KNa2Se4 in Cm
functional: ML-HSE
estimated bandgap: 1.19 eV

BaCo2Si2O7 in C2/c
functional: ML-HSE
estimated bandgap: 4.53 eV

Ru16AcBi7Sc7UO48 in P-1
functional: ML-HSE
estimated bandgap: 1.13 eV

ordered Ba0.5Sr0.5ZrO3 in I-42m
functional: ML-HSE
estimated bandgap: 5.03 eV